Surrogate-model predictions for materials that may not exist (not simulated directly):

Formula & Symmetry & Theory & Speed of longitudinal sound waves [km s⁻¹] \\
\hline
FeCo6In3 & P21/m & ML-r²SCAN & 4.92 \\
Au2 Ca1 F12 & C2, no. 5 & ML-r2SCAN+rVV10 & 2.36 \\
Ni1 S3 Y4 & Pmm2, no. 25 & ML-r²SCAN & 5.53 \\
La1 Pb1 Pt2 & I4/mmm, no. 139 & ML-r²SCAN & 3.05 \\